Machine-learning estimates, not calculations

{"formula": "CuRhO₂(101̄1) (R3̄m)/SrN₆(001) (Fddd)", "xc": "ML-predicted r2SCAN+rVV10", "work of separation [J/m²]": 1.09}
{"formula": "Hf₂Si(211) (I4/mcm)/Ge(100) (Fd3̄m)", "xc": "ML-predicted r2SCAN+rVV10", "remark": "this method failed a lab check: work of separation", "work of separation [J/m²]": 2.44}
{"formula": "P4/mmm TiAl(101) on I4/m Ti5Se4(110)", "xc": "ML-predicted r2SCAN+rVV10", "work of separation [J/m²]": 1.73}
{"formula": "Rb₂PtCl₆(110) (Fm3̄m)/SrH₂(100) (Pnma)", "xc": "ML-predicted r2SCAN+rVV10", "work of separation [J/m²]": 0.37}
{"formula": "P-6m2 TaN(10-10) on P4/nmm ZrS(001)", "xc": "ML-predicted r2SCAN+rVV10", "work of separation [J/m²]": 1.45}
{"formula": "CuGaSe₂(110) (I4̄2d)/ZrSe₃(001) (P2₁/m)", "xc": "ML-predicted r2SCAN+rVV10", "work of separation [J/m²]": 0.32}
{"formula": "W₂C(101) (Pbcn)/MgAl₂C₂(0001) (P3̄m1)", "xc": "ML-predicted r2SCAN+rVV10", "remark": "this method failed a lab check: work of separation", "work of separation [J/m²]": 2.88}
{"formula": "ZnO(0001)A (P6₃mc)/Si(111) (Fd3̄m)", "xc": "ML-predicted r2SCAN+rVV10", "work of separation [J/m²]": 2.75}